## NbSe<sub>2</sub> contact to ML α-In<sub>2</sub>Se<sub>3</sub> (tetrahedral In down)
ML-r2SCAN+rVV10 with HSE06 band edges results
remark: this method failed a lab check
n-SBH: 1.34 eV

## a-Hf-Ta-Al-O (cation ratio Hf:Ta:Al = 42:30:28)
ML-r2SCAN results
remark: a learned potential made the glass
static relative permittivity: 15.9

## Ge<sub>15</sub>H<sub>16</sub>I<sub>4</sub>S<sub>2</sub>Sn [C2/c]
ML-r2SCAN+rVV10 results
conduction-band effective mass: 0.73 m₀

## Sc4Mg3Ag3 [P4mm], (201) surface
ML-r2SCAN results
E<sub>surf</sub>: 1.16 J m⁻²

## Co<sub>2</sub>SO<sub>5</sub>F<sub>2</sub> [P-1]
ML-r2SCAN+U results
hole eff. mass: 6.4 m₀

## LaVON2 [P1]
ML-r2SCAN results
r2SCAN-calculated ε<sub>inf</sub>: 10.5

## aragonite-type LaBO<sub>3</sub>(101) covered by B2 TiRe(100)
ML-r2SCAN+rVV10 results
remark: this method failed a lab check
interfacial work of separation: 1.49 J m⁻²

## Fd-3m ZnAl2O4(100) on Fd-3m ZnGa2O4(110)
ML-r2SCAN+rVV10 with HSE06 band edges results
valence band offset E<sub>v</sub>(ZnAl<sub>2</sub>O<sub>4</sub>) − E<sub>v</sub>(ZnGa<sub>2</sub>O<sub>4</sub>): -0.25 eV

## ZnMg<sub>5</sub>O<sub>6</sub> [C2/m], hydrogen on the oxygen site, in the growth that favours it most
ML-r2SCAN with HSE06 band edges results
remark: further charges may be stable
ΔH<sub>f</sub> (E<sub>F</sub> = E<sub>VBM</sub> + E<sub>g</sub>/2): 2.33 eV

## monolayer GeSe on Re(0001)
ML-r2SCAN+rVV10 with HSE06 band edges results
remark: this method failed a lab check
n-SBH: 0.90 eV

## Na2Ti2Si2O9 [Pbcn]
ML-r2SCAN results
formation energy per atom: -2.98 eV atom⁻¹

## GaAgI<sub>2</sub>Cl<sub>2</sub> [P1]
ML-r2SCAN+rVV10 results
hole eff. mass: 2.28 m₀

## RuSnMnS<sub>6</sub> [P4<sub>2</sub>nm]
ML-r2SCAN+U results
conduction-band effective mass: 1.89 m₀

## amorphous Nb82Ba18 oxide
ML-r2SCAN results
remark: a learned potential made the glass
static relative permittivity: 21.1

## YMnCoSi2 [I-4m2], Y migration by the vacancy mechanism, path: the easiest
ML-r2SCAN on a learned potential's paths results
E<sub>m</sub>: 3.19 eV

## orthorhombic FeP<sub>2</sub>(010)/zinc-blende ZnTe(110)
ML-r2SCAN+rVV10 with HSE06 band edges results
valence band offset E<sub>v</sub>(FeP<sub>2</sub>) − E<sub>v</sub>(ZnTe): -0.43 eV

## bilayer of Sb<sub>2</sub>SSe<sub>2</sub>
ML-r2SCAN+rVV10 results
remark: this method failed a lab check
work of adhesion: 0.300 J m⁻²

## Si<sub>3</sub>Ge/Ta<sub>0.5</sub>Tb<sub>0.5</sub>O<sub>1.71</sub>N<sub>0.19</sub> interface
ML-r2SCAN with hybrid band edges results
remark: a learned potential made the glass; this method failed a lab check; 4f levels left out
conduction band offset E<sub>c</sub>(Ta<sub>0.5</sub>Tb<sub>0.5</sub>O<sub>1.71</sub>N<sub>0.19</sub>) − E<sub>c</sub>(Si<sub>3</sub>Ge): 1.30 eV

## AuCu on BeTe(001)
ML-r2SCAN results
energy per unit interface area: 0.85 J m⁻²

## Ga5Ag [C2/m]
ML-r2SCAN results
formation energy per atom: 0.10 eV atom⁻¹

## Ge10H16O10Zn [P-1]
ML-r2SCAN+rVV10 results
bulk modulus K: 16.5 GPa

## Sc<sub>3</sub>Zr<sub>8</sub>Sr<sub>2</sub>Na<sub>3</sub>O<sub>24</sub> [P2<sub>1</sub>/c]
ML-r2SCAN results
shear modulus of elasticity: 79 GPa

## Au<sub>3</sub>Ir<sub>3</sub>Mo<sub>2</sub>Ni<sub>6</sub>Zn<sub>16</sub> [P4/mmm]
ML-r2SCAN results
ω<sub>p</sub>: 3.88 eV

## Hf2Ag3Ga [P-3m1]
ML-r2SCAN results
formation energy per atom: -0.06 eV atom⁻¹

## AuFeZr [I4mm], (110) slab
ML-r2SCAN results
WF: 4.10 eV

## amorphous SiO<sub>2</sub>/HfO<sub>2</sub> interface modified by an oxide layer of 75 at.% C and 25 at.% Al on a cation basis
ML-r2SCAN results
remark: a learned potential made the glass; this method failed a lab check; the HfO2 is largely crystalline
threshold voltage shift ΔV<sub>th</sub>: -0.359 V

## cubic Sc<sub>2</sub>O<sub>3</sub>(110)/orthorhombic Sc<sub>2</sub>Te<sub>3</sub>(001)
ML-r2SCAN+rVV10 with HSE06 band edges results
valence band offset E<sub>v</sub>(Sc<sub>2</sub>O<sub>3</sub>) − E<sub>v</sub>(Sc<sub>2</sub>Te<sub>3</sub>): -3.53 eV

## Cu<sub>2</sub>LaSr [Amm2]
ML-r2SCAN results
predicted band-gap energy: 0.00 eV

## Sc<sub>7</sub>B<sub>8</sub>O<sub>3</sub> [P-3m1], (10-10) slab
ML-r2SCAN results
WF: 3.23 eV

## RhPt<sub>2</sub>S<sub>4</sub> [Imma]
ML-HSE06 results
predicted band-gap energy: 0.00 eV

## BaAg2SnS4 [Ama2]
ML-r2SCAN results
Tr(κ<sub>L</sub>)/3 of the isotopically pure material at 300 K (BTE, r2SCAN functional): 0.59 W/(m K)

## Mg2InPSe2 [P3m1]
ML-r2SCAN+rVV10 results
predicted band-gap energy: 1.73 eV